Formula	Space group	Method	Plasma frequency [eV]
Ga3Ge2MnY3	#189	ML-r²SCAN	2.10